formula  space group  theory  effective mass (holes) [m_e]
TiPt₃O₈  P1̄  ML-r2SCAN  2.62